Surrogate-model predictions

{"compound": "hexagonal Ti(0001)/cubic AlAs(111)A interface", "method": "surrogate r2SCAN+rVV10", "remark": "this method failed a lab check: work of separation", "ideal work of separation (W_sep) [J/m2]": 2.79}
{"compound": "fcc Au(111)/α-Pa(101) interface", "method": "surrogate r2SCAN+rVV10", "ideal work of separation (W_sep) [J/m2]": 3.51}
{"compound": "I-42d MgGeP2(101) on Immm CsS(010)", "method": "surrogate r2SCAN+rVV10", "ideal work of separation (W_sep) [J/m2]": 0.69}
{"compound": "rhombohedral CuAlO₂(011̄2)/tetragonal ZnGa₂Te₄(100) interface", "method": "surrogate r2SCAN+rVV10", "ideal work of separation (W_sep) [J/m2]": 0.33}
{"compound": "Fm-3m Al(111) on Pnma SnSe(100)", "method": "surrogate r2SCAN+rVV10", "remark": "this method failed a lab check: work of separation", "ideal work of separation (W_sep) [J/m2]": 0.59}
{"compound": "cubic TbHg(111)/orthorhombic BaSi₂O₅(100) interface", "method": "surrogate r2SCAN+rVV10", "remark": "this method failed a lab check: work of separation", "ideal work of separation (W_sep) [J/m2]": 1.13}
{"compound": "hexagonal MoC(112̄0)/tetragonal Sn(100) interface", "method": "surrogate r2SCAN+rVV10", "ideal work of separation (W_sep) [J/m2]": 2.47}
{"compound": "cubic PbTe(111)/orthorhombic CsS(010) interface", "method": "surrogate r2SCAN+rVV10", "ideal work of separation (W_sep) [J/m2]": 0.31}
{"compound": "hexagonal Ru(101̄0)/tetragonal CaMoO₄(101) interface", "method": "surrogate r2SCAN+rVV10", "remark": "this method failed a lab check: work of separation", "ideal work of separation (W_sep) [J/m2]": 1.2}
{"compound": "zinc-blende ZnTe(111)B/trigonal Ge₂Sb₂Te₅(0001) interface", "method": "surrogate r2SCAN+rVV10", "ideal work of separation (W_sep) [J/m2]": 0.36}
{"compound": "tetragonal CoSn₂(100)/cubic Co₂MnSi(110) interface", "method": "surrogate r2SCAN+rVV10", "ideal work of separation (W_sep) [J/m2]": 2.23}
{"compound": "tetragonal Ta₂Si(211)/CsCl-type SmRh(110) interface", "method": "surrogate r2SCAN+rVV10", "ideal work of separation (W_sep) [J/m2]": 3.23}